Estimated by a model fitted to DFT

hafnium(IV) oxide (Pca2<sub>1</sub>), lithium in an interstitial position adjacent to an oxygen vacancy
functional: ML-predicted HSE06
remark: shallow levels aren't counted
transition level above valence band (+3/+1): 3.46 eV

θ-aluminum(III) oxide, titanium replacing aluminum adjacent to silicon replacing aluminum
functional: ML-predicted HSE06
remark: shallow levels aren't counted
transition level above valence band (-1/-2): 6.51 eV

wurtzite aluminium nitride (P6<sub>3</sub>mc), silicon replacing aluminum adjacent to lanthanum replacing aluminum
functional: ML-predicted HSE06
remark: shallow levels aren't counted
transition level above valence band (0/-1): 5.34 eV

4H-carborundum, vanadium replacing carbon adjacent to silver replacing silicon
functional: ML-predicted HSE06
remark: shallow levels aren't counted
transition level above valence band (+1/0): 0.54 eV

HfZrO4 (Pc), Li on Zr's site next to interstitial N, an ordered alloy
functional: surrogate HSE06
remark: shallow levels aren't counted
transition level above valence band (-2/-4): 3.4 eV

alpha-quartz SiO2 (P3221), B on Si's site next to Cu on Si's site
functional: ML-predicted HSE06
remark: shallow levels aren't counted
transition level above valence band (-3/-4): 5.91 eV